Estimated by a model fitted to DFT

Q: What does ML-HSE06 hybrid DFT give for migration of the Lu interstitial in zinc-blende ZnS (F-43m, cubic) (q=+1)?
A: The migration barrier is 1.22 eV.

Q: What does ML-estimated r2SCAN meta-GGA give for migration of the Co interstitial in wurtzite AlN (P63mc, hexagonal) (q=+2)?
A: The migration barrier is 1.62 eV.

Q: What does ML-predicted r2SCAN meta-GGA give for Cr migration by the interstitial mechanism in BN (F-43m) (zinc-blende, charge +1)?
A: The migration barrier is 1.81 eV.

Q: What does estimated r2SCAN meta-GGA give for Be migration by the interstitial mechanism in YF3 (Pnma) (orthorhombic, charge +2)?
A: The migration barrier is 0.97 eV.

Q: What does ML-r2SCAN meta-GGA give for migration of the N interstitial in rutile SnO2 (P42/mnm, tetragonal) (q=+2)?
A: The migration barrier is 1.14 eV.

Task: estimate the ML-estimated r2SCAN meta-GGA result for vacancy-assisted diffusion of substitutional As on O sites in bixbyite Sc2O3 (Ia-3, cubic) (q=-1).
Answer: migration barrier 3.19 eV

Task: estimate the estimated r2SCAN meta-GGA result for In migration by the interstitial mechanism in HfO2 (P21/c) (monoclinic, charge +3).
Answer: migration barrier 2.51 eV

Q: What does ML-r2SCAN meta-GGA give for vacancy-assisted diffusion of substitutional As on Ga sites in wurtzite GaN (P63mc, hexagonal) (q=-3)?
A: The migration barrier is 2.43 eV.

Task: estimate the ML-predicted r2SCAN meta-GGA result for migration of the Sb interstitial in β-Si3N4 (P63/m, hexagonal) (q=+1).
Answer: migration barrier 0.09 eV

Q: What does ML-predicted r2SCAN meta-GGA give for migration of the Sc interstitial in bulk 2H-MoS2 (P63/mmc, hexagonal) (q=+1)?
A: The migration barrier is 1.44 eV.

Q: What does ML-r2SCAN meta-GGA give for Pt migration by the interstitial mechanism in ZnTe (F-43m) (zinc-blende, charge +1)?
A: The migration barrier is 0.41 eV.

Q: What does surrogate r2SCAN meta-GGA give for vacancy-assisted diffusion of substitutional Lu on In sites in bixbyite In2O3 (Ia-3, cubic) (q=-3)?
A: The migration barrier is 2.54 eV.

Task: estimate the ML-r2SCAN meta-GGA result for Co migration by the interstitial mechanism in SiC (P63mc) (4H, charge 0).
Answer: migration barrier 1.45 eV

Q: What does ML-estimated r2SCAN meta-GGA give for Au migration by the interstitial mechanism in HfSiO4 (I41/amd) (zircon-type, charge +3)?
A: The migration barrier is 0.9 eV.

Q: What does ML-HSE06 hybrid DFT give for vacancy-assisted diffusion of substitutional Cl on O sites in bixbyite Y2O3 (Ia-3, cubic) (q=+3)?
A: The migration barrier is 1.77 eV.

Q: What does ML-r2SCAN meta-GGA give for migration of the F interstitial in fcc Au (Fm-3m, cubic)?
A: The migration barrier is 0.3 eV.

Q: What does ML-estimated r2SCAN meta-GGA give for vanadium migration by the interstitial mechanism in ZrO2 (P42/nmc) (tetragonal, charge 0)?
A: The migration barrier is 2.01 eV.

Task: estimate the surrogate HSE06 hybrid DFT result for migration of the Pd interstitial in zinc-blende InP (F-43m, cubic) (q=+2).
Answer: migration barrier 0.88 eV

Task: estimate the ML-r2SCAN meta-GGA result for La migration by the interstitial mechanism in CdTe (F-43m) (zinc-blende, charge +3).
Answer: migration barrier 1.12 eV

Q: What does ML-estimated HSE06 hybrid DFT give for migration of the Te interstitial in garnet Y3Al5O12 (Ia-3d, cubic) (q=+6)?
A: The migration barrier is 2.36 eV.

Task: estimate the ML-estimated r2SCAN meta-GGA result for La migration by the interstitial mechanism in GaP (F-43m) (zinc-blende, charge +3).
Answer: migration barrier 1.49 eV

Task: estimate the ML-HSE06 hybrid DFT result for vacancy-assisted diffusion of substitutional Cl on C sites in diamond-cubic C (Fd-3m, cubic) (q=-1).
Answer: migration barrier 7 eV

Q: What does ML-estimated r2SCAN meta-GGA give for S migration by the interstitial mechanism in SnO (P4/nmm) (tetragonal, charge +2)?
A: The migration barrier is 1.06 eV.

Task: estimate the ML-predicted r2SCAN meta-GGA result for vacancy-assisted diffusion of substitutional Ag on La sites in hexagonal La2O3 (P-3m1, trigonal) (q=-5).
Answer: migration barrier 1.41 eV

Q: What does ML-predicted r2SCAN meta-GGA give for migration of the Se interstitial in corundum Al2O3 (R-3c, rhombohedral) (q=-2)?
A: The migration barrier is 2.29 eV.

Task: estimate the ML-r2SCAN meta-GGA result for migration of the Mn interstitial in anatase TiO2 (I41/amd, tetragonal) (q=+2).
Answer: migration barrier 0.85 eV

Q: What does ML-r2SCAN meta-GGA give for migration of the S interstitial in rock-salt MgO (Fm-3m, cubic) (q=-2)?
A: The migration barrier is 1.66 eV.

Task: estimate the ML-estimated r2SCAN meta-GGA result for vacancy-assisted diffusion of substitutional W on Ga sites in β-Ga2O3 (C2/m, monoclinic) (q=-3).
Answer: migration barrier 2.58 eV

Q: What does surrogate HSE06 hybrid DFT give for Cr migration by the interstitial mechanism in BAs (F-43m) (zinc-blende, charge +1)?
A: The migration barrier is 2.07 eV.

Q: What does surrogate HSE06 hybrid DFT give for migration of the Hf interstitial in diamond-cubic Ge (Fd-3m, cubic) (q=+1)?
A: The migration barrier is 1.9 eV.

Q: What does surrogate HSE06 hybrid DFT give for migration of the B interstitial in fluorite-type CaF2 (Fm-3m, cubic) (q=+1)?
A: The migration barrier is 0.94 eV.

Q: What does ML-predicted r2SCAN meta-GGA give for vacancy-assisted diffusion of substitutional Ag on N sites in rock-salt TiN (Fm-3m, cubic)?
A: The migration barrier is 3.46 eV.